Cu2LaY3 (space group C2/m)
functional: ML-r²SCAN+rVV10
G: 21 GPa